Estimated by a model fitted to DFT

Task: estimate the ML-r²SCAN+rVV10 result for hexagonal rhenium (0001) grown on L21 Co2MnAl (111).
Answer: work of separation 4.99 J/m²

Q: What does ML-r²SCAN+rVV10 give for Sr(001) on Ca-ended CaZrO3(010) (orthorhombic perovskite structure) (remark: this method failed a lab check: a work of adhesion's change between two substrates)?
A: The work of separation is 0.87 J/m².

Task: estimate the ML-r²SCAN+rVV10 result for rhombohedral HgIn (01-12) grown on rhombohedral alumina (01-12) (remark: this method failed a lab check: work of separation).
Answer: work of separation 0.56 J/m²

Q: What does ML-r²SCAN+rVV10 give for F-43m GaAs(110) on Cmme Pb2OClF(010)?
A: The work of separation is 0.55 J/m².

Q: What does ML-r²SCAN+rVV10 give for bcc potassium (110) grown on rhombohedral germanium telluride (11-20) (remark: this method failed a lab check: work of separation)?
A: The work of separation is 1.01 J/m².

Q: What does ML-r²SCAN+rVV10 give for fcc gold (100) grown on hexagonal nickel nitride (10-11)?
A: The work of separation is 3.45 J/m².

Q: What does ML-r²SCAN+rVV10 give for orthorhombic AuSn4 (001) grown on tetragonal silver indium selenide (101) (remark: this method failed a lab check: work of separation)?
A: The work of separation is 0.57 J/m².

Task: estimate the ML-r²SCAN+rVV10 result for CsCl-type YbPd (111) grown on trigonal Ge2As2Te5 (0001) (remark: this method failed a lab check: work of separation).
Answer: work of separation 1.56 J/m²

Q: What does ML-r²SCAN+rVV10 give for cubic hafnium carbide (100) grown on monoclinic niobium diarsenide (20-1)?
A: The work of separation is 1.81 J/m².

Task: estimate the ML-r²SCAN+rVV10 result for rock salt-structured potassium bromide (001) covered by CuPd (110) (remark: this method failed a lab check: a work of adhesion's change between two substrates).
Answer: work of separation 0.58 J/m²

Task: estimate the ML-r²SCAN+rVV10 result for P6/mmm LaCu2(10-11) on Cmcm ScGe(001).
Answer: work of separation 1.92 J/m²

Task: estimate the ML-r²SCAN+rVV10 result for Fm-3m Rh(110) on I-42d CuAlTe2(110) (remark: this method failed a lab check: work of separation).
Answer: work of separation 2.53 J/m²